A machine-learned model estimated all of the following values to approximate the stated functional; they are not calculations or measurements. Some random noise has been added.

The entry for Bi at a site normally held by Te and Mn substituting for Zn side by side in ZnTe (F-43m) records the ML-HSE06 binding energy (neutral pair relative to its separate neutral parts, positive if bound) as 2.9 eV.
The ML-HSE06 neutral complex binding energy for In at a site normally held by Hf and the O vacancy in adjacent positions in the polar orthorhombic HfO2 lattice is about 3.9 eV.
The ML-HSE06 prediction for the neutral-pair binding energy (positive when the pair is more stable than its separate neutral parts) of a single Fe atom replacing Si and S occupying one Ge site in adjacent positions in the SiGe (F-43m) lattice is 2.19 eV.
ML-r2SCAN predicts the interfacial work of separation for TiN(001)/WC-ended W2C(110) (ζ-Fe2N structure) with Zr impurities at 7.5e14 cm⁻² between film and substrate (remark: not checked against measurements) to be 1.6 J/m².
We consider a film of Fe(110) on MnP-type NiGe(210) with 5.0 N atoms per square nanometre at the interface (remark: not checked against measurements), for which the ML-r2SCAN relaxed separation work is 2.2 J/m2.
For the incremental binding energy (separate cluster and interstitial minus the combined complex, all neutral) for the Ta_i defect held at a vacant site bordered by four Sb in substitutional positions in Ge, the ML-HSE06 value is 1.83 eV.
In ML-HSE06, the defect-pair binding energy (all species neutral, positive for attraction) associated with Ni substituting for Ti and interstitial Ta side by side in TiO2 (P42/mnm) is 5.1 eV.
Using ML-r2SCAN, we find that the interfacial dopant segregation energy for one Al atom in place of a host Si atom at the interface that Si(001) forms with amorphous Al0.6Ti0.4O1.7 (remark: an idealized interface; a learned potential made the glass) is about -1.0 eV.
The short answer is that the ML-r2SCAN best-site segregation energy for one Pt atom in an interstitial position located at the Si(001)/Eu (bcc) boundary (remark: an idealized interface) is -7.2 eV.
Method: ML-r2SCAN+rVV10; property: impurity-modified work of separation; structure: rhenium diboride-type ReB2(10-10) covered first with 3.1 atoms of S per square nanometre and then with Au(001) (remark: this method has passed no lab check, and failed one on pairs that react); value: about 2.1 J/m2.
